Learned estimates of DFT results (not calculations):

## monoclinic Ag6 Cs2 In3 Na4 Np1 S12 in Cc
ML-r2SCAN+rVV10 results
remark: without LO-TO splitting
highest optical phonon frequency at Γ: 342 1/cm

## monoclinic Cl3 Pb2 in C2/c
ML-r2SCAN+rVV10 results
remark: without LO-TO splitting
highest optical phonon frequency at Γ: 197 1/cm

## rhombohedral Ag4 Nb3 Sn6 Ti2 in R3m
ML-DFT (r2SCAN) results
remark: without LO-TO splitting
highest optical phonon frequency at Γ: 248 1/cm

## cubic Mg1 Mo1 in Pm-3m
ML-DFT (r2SCAN) results
remark: without LO-TO splitting
highest optical phonon frequency at Γ: 277 1/cm

## orthorhombic Mo2 O4 Si1 in Fddd
ML-r2SCAN+U results
remark: without LO-TO splitting
highest optical phonon frequency at Γ: 924 1/cm

## tetragonal C2 S6 Th1 in P4_2/m
ML-r2SCAN+rVV10 results
remark: without LO-TO splitting
highest optical phonon frequency at Γ: 1095 1/cm

## orthorhombic Cs2 F4 O1 Te1 in Cmcm
ML-DFT (r2SCAN) results
remark: without LO-TO splitting
highest optical phonon frequency at Γ: 815 1/cm

## monoclinic Cl3 O1 V1 in P2_1/c
ML-r2SCAN+rVV10 results
remark: without LO-TO splitting
highest optical phonon frequency at Γ: 969 1/cm

## cubic N1 Ni3 Sn1 in Pm-3m
ML-DFT (r2SCAN) results
remark: without LO-TO splitting
highest optical phonon frequency at Γ: 479 1/cm

## triclinic N4 O12 Sb4 Ti1 Zr3 in P1
ML-hybrid DFT (HSE06) results
remark: without LO-TO splitting
highest optical phonon frequency at Γ: 918 1/cm

## triclinic Ag2 Mg1 Sn2 Te4 in P1
ML-r2SCAN+rVV10 results
remark: without LO-TO splitting
highest optical phonon frequency at Γ: 229 1/cm

## orthorhombic Ga2 O4 Sn1 in Ama2
ML-DFT (r2SCAN) results
remark: without LO-TO splitting
highest optical phonon frequency at Γ: 813 1/cm

## monoclinic F5 Fe1 K1 Rb1 in C2/m
ML-r2SCAN+U results
remark: without LO-TO splitting
highest optical phonon frequency at Γ: 550 1/cm

## monoclinic Bi1 O9 V3 in P2_1/c
ML-DFT (r2SCAN) results
remark: without LO-TO splitting
highest optical phonon frequency at Γ: 1001 1/cm

## triclinic Al3 Sb3 Si4 in P1
ML-r2SCAN+rVV10 results
remark: without LO-TO splitting
highest optical phonon frequency at Γ: 448 1/cm

## hexagonal Ba3 Ir2 S9 Zn1 in P6_3/mmc
ML-DFT (r2SCAN) results
remark: without LO-TO splitting
highest optical phonon frequency at Γ: 427 1/cm

## rhombohedral Dy1 Na1 Se2 in R-3m
ML-r2SCAN+rVV10 results
remark: without LO-TO splitting
highest optical phonon frequency at Γ: 196 1/cm

## triclinic SrCo2V2O8 (strontium cobalt vanadate) in P-1
ML-r2SCAN+U results
remark: without LO-TO splitting
highest optical phonon frequency at Γ: 910 1/cm

## triclinic Hf7 In8 S41 Sb7 Sm3 in P-1
ML-hybrid DFT (HSE06) results
remark: without LO-TO splitting
highest optical phonon frequency at Γ: 384 1/cm

## tetragonal Cr1 O8 Sr2 W1 in I-4
ML-DFT (r2SCAN) results
remark: without LO-TO splitting
highest optical phonon frequency at Γ: 960 1/cm

## monoclinic Ca7 F17 Mn1 P1 Sr2 in P2
ML-DFT (r2SCAN) results
remark: without LO-TO splitting
highest optical phonon frequency at Γ: 465 1/cm

## hexagonal Ca8 K1 Na7 P8 in P6_3mc
ML-DFT (r2SCAN) results
remark: without LO-TO splitting
highest optical phonon frequency at Γ: 313 1/cm

## tetragonal Cu1 Ge1 Mn2 S4 in I-42m
ML-DFT (r2SCAN) results
remark: without LO-TO splitting
highest optical phonon frequency at Γ: 316 1/cm

## orthorhombic Al7 Bi7 Ca7 Mg1 O29 in Pmn2_1
ML-r2SCAN+U results
remark: without LO-TO splitting
highest optical phonon frequency at Γ: 849 1/cm

## trigonal Co1 O6 Ru1 Ti1 in P-31c
ML-r2SCAN+U results
remark: without LO-TO splitting
highest optical phonon frequency at Γ: 709 1/cm

## Fe2Si2O7 in C2/m
ML-r2SCAN+U results
remark: without LO-TO splitting
highest optical phonon frequency at Γ: 1122 1/cm

## Mg2HfO4 in Cmmm
ML-r2SCAN+U results
remark: without LO-TO splitting
highest optical phonon frequency at Γ: 686 1/cm

## tetragonal Cs2 Li4 O3 in I4/mmm
ML-DFT (r2SCAN) results
remark: without LO-TO splitting
highest optical phonon frequency at Γ: 637 1/cm

## rhombohedral Br6 In1 Li2 Rb1 in R-3
ML-r2SCAN+rVV10 results
remark: without LO-TO splitting
highest optical phonon frequency at Γ: 290 1/cm

## Ag3VSe2O2 in Cmm2
ML-r2SCAN+rVV10 results
remark: without LO-TO splitting
highest optical phonon frequency at Γ: 745 1/cm

## triclinic FeAsSe4·H2Se in P-1
ML-r2SCAN+U results
remark: without LO-TO splitting
highest optical phonon frequency at Γ: 2151 1/cm

## monoclinic Ga6 Hg1 Te11 Zn1 in Cm
ML-r2SCAN+rVV10 results
remark: without LO-TO splitting
highest optical phonon frequency at Γ: 235 1/cm